Machine-learning estimates, not calculations

| Crystal | Functional | Remark | Result |
|---|---|---|---|
| P4₂/mnm SnO₂(101)/P3₁21 AlPO₄(0001) stack | ML-predicted r²SCAN+rVV10 | - | interface separation energy 2.3 J m⁻² |
| P6̄m2 WC(101̄0)/Fm3̄m Pb(111) stack | ML-predicted r²SCAN+rVV10 | - | interface separation energy 2 J m⁻² |
| Pm3̄m VIr₃(110)/P6₃/mmc LiO(112̄0) stack | ML-predicted r²SCAN+rVV10 | this method failed a lab check: work of separation | interface separation energy 4.6 J m⁻² |
| Pm3̄m TbMg(110)/I4̄2d CuAlSe₂(110) stack | ML-predicted r²SCAN+rVV10 | this method failed a lab check: work of separation | interface separation energy 1.8 J m⁻² |
| P6/mmm NbB₂(0001)/Im3̄m K(100) stack | ML-predicted r²SCAN+rVV10 | - | interface separation energy 1.5 J m⁻² |
| Sn(100) coating on MgB-terminated MgB₂(101̄4) | ML-predicted r²SCAN+rVV10 | this method has passed no lab check, and failed one on pairs that react | work of interfacial separation per unit area 1.5 J m⁻² |
| P6₃/mmc Zn(0001)/I4₁md NbP(001) stack | ML-predicted r²SCAN+rVV10 | - | interface separation energy 3.2 J m⁻² |
| P63/mmc WS2(0001) on P21 HfZrO4(001) [ferroelectric hafnia (100)] | ML-predicted r²SCAN+rVV10 | - | interface separation energy 0.3 J m⁻² |